crystal  symmetry  case  method  remark  result
O$_{3}$PRb  P2$_{1}$/c  Rb$_\text{i}$ center  ML-DD-RSH-CAM  further charges may be stable  ε(0/1+) − E$_{v}$ 8.69 eV
a-HfSiO$_{4}$ covered by IrLu  -  -  ML-r2SCAN  a learned potential made the glass; this method failed a lab check  effective work function (EWF) 3.88 eV